compound & space group & method & free-carrier plasma frequency [eV] \\
\hline
rhombohedral PtSbTe3 & No. 166 & ML-DFT-r2SCAN & 3.9 \\